Neural-network predictions for materials that may not exist:

ML-r2SCAN+rVV10 run on KIr4Al3Sn (space group P4/nmm), (100) surface finished: work function Φ = 3.41 eV
ML-r2SCAN run on hexagonal intermetallic Sr5Ga5Sn (space group P-6m2) finished: plasma frequency = 2.41 eV
an ML model of a learned potential run on non-crystalline Ga14As21Te12Se23S30 finished: dens. = 4.07 g/cm3
ML-r2SCAN run on tetragonal hafnium zinc silicide HfZn2Si (space group P4/mmm) finished: plasma frequency = 6.31 eV